Task: estimate the ML-HSEsol result for rhombohedral BeCdS₂ [R3̄m].
Answer: optical permittivity ε_opt 5.86

Task: estimate the ML-r2SCAN+rVV10 with HSE06 band edges result for I-42d SiO2(001) on Fm-3m RbF(100).
Answer: VBM of the film relative to the substrate -1.53 eV

Task: estimate the ML-r²SCAN result for Rh5Ga7 [Immm].
Answer: formation energy from the elements -0.62 eV atom⁻¹

Task: estimate the ML-r²SCAN result for a (011)-oriented surface of orthorhombic Sr₂Au₃Al₅ [Ibam].
Answer: electron work function 3.65 eV

Task: estimate the ML-r2SCAN+rVV10 result for monoclinic Y₃Ga₃I₂O₁₆ [P2₁].
Answer: effective hole mass 10.7 m0

Task: estimate the ML-r2SCAN+U result for orthorhombic Ag₄Ge₃F₁₀ [Immm].
Answer: predicted bandgap 2.52 eV

Q: What does ML-HSE06 + spin-orbit coupling give for AlAs0.4375P0.5625/Al0.9375Ga0.0625As on GaAs(001) (remark: this method failed a lab check)?
A: The VBM of the first layer relative to the second layer is -0.23 eV.

Q: What does ML-HSE06 give for monoclinic Rb₄Ga₃RhSe₈O₃₂ [P2/c]?
A: The predicted bandgap is 3.64 eV.